Surrogate-model predictions

estimated HSE06 gives Zr substituting for Hf beside a Lu atom occupying a Hf site in HfO2 (space group Pca21) a binding energy (positive if they attract) (Fermi level at mid-gap) of 0 eV.

surrogate HSE06 gives a palladium-for-carbon substitution next to a vanadium-for-silicon substitution in 4H-SiC (space group #186) a pair binding energy (Pd_C⁻ + vanadium_Si⁻ → (Pd_C–vanadium_Si)²⁻, isolated defects minus complex) of 0.83 eV.

ML-HSE06 predicts that K on Al's site next to interstitial Co in α-Al2O3 has a neutral binding energy of 8.9 eV.

surrogate HSE06 gives the Mg_Si-Te_Si complex in diamond cubic Si (space group Fd-3m) a reaction energy gain for Mg_Si(-2) + Te_Si(+2) → Mg_Si–Te_Si(0) of 2.4 eV.